Approximate values: calculated results with some random noise added.

Question: For fluorine on the oxygen site in Si2N2O (No. 36), what is the E(+1/−1) - E_VBM in approximate PBE0? Answer: 4.2 eV.
Our approximate HSE06 estimate of the E(+4/+3) - E_VBM for a nitrogen–aluminum defect pair (N_{O}–Al_{Hf}) in baddeleyite-type HfO2 (remark: Al_Hf–N_O(+4) has rearranged away from the named sites) is about 1.14 eV.
The entry for F on O's site next to a vacancy of La in rhombohedral LaAlO3 (R-3c) records the approximate r2SCAN E(0/−1) - E_VBM as 0.49 eV.
For C on O's site next to W on Hf's site in HfZrO4 (Pc, an ordered alloy), we find the approximate HSE06 E(−1/−2) - E_VBM to be 4.53 eV.
For a phosphorus–carbon defect pair (P_{N}–C_{Ga}) in wurtzite GaN (remark: C_Ga–P_N(+5) may not be converged; C_Ga–P_N(+1) can rearrange into a lower defect; C_Ga–P_N can rearrange into a lower defect), the approximate HSE06 E(+5/+1) - E_VBM is about 0.48 eV.
We report the approximate HSE06 E(+1/0) - E_VBM for a vacancy–beryllium defect pair (Vac_{N}–Be_{B}) in cubic BN as 0.95 eV.
